crystal & symmetry & theory & maximum plasma energy ħω_p [eV] \\
\hline
MgTiZn2Cu2Pd16 & R-3 & ML-r2SCAN & 3.86 \\
BaMg$_{2}$Pd$_{9}$ & P6/mmm, hexagonal & ML-r2SCAN & 3.61 \\
Cu14InAl & Amm2 & ML-r2SCAN & 7.41 \\
AlAuBaSr & R3m, rhombohedral & ML-r²SCAN+rVV10 & 3.08 \\
C$_{3}$Mo$_{2}$Sc$_{2}$ & C2/m, monoclinic & ML-r2SCAN & 3.33 \\
Y2Mg3Au2 & C2/m & ML-r2SCAN & 4.63 \\
Co$_{4}$Sb$_{4}$Sc$_{3}$ & Immm, orthorhombic & ML-r2SCAN & 2.30 \\
Cu$_{7}$Ir$_{3}$Sr$_{2}$ & P2/m, monoclinic & ML-r2SCAN & 3.98 \\
Ni$_{3}$O$_{6}$Os & I4/m, tetragonal & ML-r2SCAN & 1.06 \\
Al$_{8}$Mg$_{3}$Pd$_{10}$W & Immm, orthorhombic & ML-r2SCAN & 4.68 \\
CaPt$_{4}$Sb$_{2}$ & P4$_{2}$/mnm, tetragonal & ML-r2SCAN & 4.22 \\
Sr2SnGe & Amm2 & ML-r2SCAN & 3.13 \\
BaMgRh2N2 & P-4m2 & ML-r2SCAN & 6.30 \\
Al$_{6}$Ge$_{12}$Y & R$\bar{3}$m, rhombohedral & ML-r2SCAN & 3.00 \\
Au$_{2}$In$_{4}$Sn & C2/m, monoclinic & ML-r2SCAN & 6.95 \\
Ag$_{4}$Au$_{3}$Cu$_{8}$Pd & P4/mmm, tetragonal & ML-r2SCAN & 7.53 \\
Mn3AuRh2As3 & Amm2 & ML-r2SCAN & 2.88 \\
CaYSi4Ru4 & P3m1 & ML-r2SCAN & 4.08 \\
Sr2RhGe3Si4 & P-4m2 & ML-r2SCAN & 4.91 \\
Bi$_{2}$Pd$_{9}$Zr & P4/mmm, tetragonal & ML-r2SCAN & 3.69 \\
AlAs$_{9}$Ir$_{12}$La$_{6}$Zn$_{2}$ & R$\bar{3}$m, rhombohedral & ML-r2SCAN & 2.71 \\
Mg2Ru2Si & C2/c & ML-r2SCAN & 2.81 \\
ordered ScIn$_{0.8}$Al$_{0.2}$ & P4/mmm, tetragonal & ML-r2SCAN & 3.95 \\
Fe$_{4}$Ir$_{3}$Pd$_{9}$Sc$_{12}$ & R$\bar{3}$m, rhombohedral & ML-r2SCAN & 2.75 \\